{"compound": "rhombohedral CaBaF₆(40-41) surface", "space_group": "R-3, No. 148", "system": "from the bulk band edges", "method": "ML-HSE", "ionization potential (IP) [eV]": 9.88}